Calculated results with some random noise added

cubic AsGa, Cu-Te pair (CuGa–TeAs) by approximate HSE => transition level below conduction band (0/-1) 1.27 eV
sapphire (Al$_2$O$_3$), C-Si pair (CO–SiAl) by approximate HSE => transition level below conduction band (0/-1) 3.32 eV
rhombohedral AlLaO$_3$, H-H pair (H$_{\mathrm{i}}$–H$_{\mathrm{i}}$) by approximate HSE => transition level below conduction band (+2/0) 2.13 eV
monoclinic HfO$_2$, In-Mg pair (InHf–MgHf) by approximate HSE (remark: the host may rearrange around In_Hf–Mg_Hf(0)) => transition level below conduction band (0/-1) 4.96 eV